These calculated values have been blurred a little, so none is exact

formula & symmetry & case & theory & remark & result \\
\hline
CaF2 & - & Sn atom at an interstitial site, q = +2, fluorite-type & approximate r2SCAN & r2SCAN's barrier changed by -0.37 eV from the smaller supercell to the larger, so it may not be converged in the cell's size & energy barrier for diffusion (excluding formation) (in all three dimensions) 2.47 eV \\
zinc-blende GaP & - & -1 state of N on the P site paired with a P vacancy & approximate r2SCAN & - & diffusion barrier (in all three dimensions) 2.17 eV \\
ZnSe & F-43m & Be migration by the interstitial mechanism, zinc-blende, charge +2 & approximate r2SCAN & - & diffusion barrier (in all three dimensions) 1.84 eV \\
HfSiO4 & I41/amd & P on interstitial sites in the +5 charge state, zircon-type & approximate r2SCAN & r2SCAN's barrier changed by -0.31 eV from the smaller supercell to the larger, so it may not be converged in the cell's size; In r2SCAN a form with the displaced host atom further from the guest, or the host further rearranged, lies up to 0.6 eV below the lowest compact form & migration energy (along [0 0 1]) 1.68 eV \\
orthorhombic Si2N2O & - & diffusing S interstitials carrying total charge 0 & approximate r2SCAN & - & rate-limiting migration barrier (along [0 0 1]) 0.47 eV \\
rock-salt TaC & - & Ru on Ta moving with a neighbouring V_Ta & approximate r2SCAN & The lowest form has the vacancy as far from the guest as the definition allows, so they may repel, and be kept together only by the definition & diffusion barrier (in all three dimensions) 4.89 eV \\
wurtzite BeO & - & diffusing Cr interstitials in charge state +3, unpaired electrons: 3 & approximate HSE06 & - & long-range migration barrier (within the (0 0 1) plane) 1.88 eV \\
monoclinic ZrO2 & - & La on interstitial sites in the +3 charge state & approximate r2SCAN & - & migration barrier (along [1 -1 0]) 1.91 eV \\
anatase TiO2 & - & mobile interstitial Mo, q = +6 & approximate HSE06 & - & diffusion barrier (in all three dimensions) 2.76 eV \\
TiSi2 & Fddd & vanadium migration by the vacancy mechanism, C54, on Ti's site, paired with a vacancy of Ti & approximate r²SCAN & - & migration barrier along [0 1 1] 4.05 eV \\
HfO2 & - & F_i(-1), polar orthorhombic & approximate r2SCAN & - & kinetic barrier to long-range diffusion (along [1 0 0]) 0.42 eV \\
Y3Al5O12 & - & +2 state of Ni interstitial, garnet, unpaired electrons: 2 & approximate r2SCAN & - & activation energy for migration (in all three dimensions) 0.59 eV \\